* amorphous Y23P77: ML-r2SCAN (remark: a learned potential made the glass; the modulus is about 15% above a fully relaxed glass's) Young's modulus 62 GPa
* amorphous As59Te41: ML-r2SCAN+rVV10 (remark: a learned potential made the glass) Young's modulus 21.3 GPa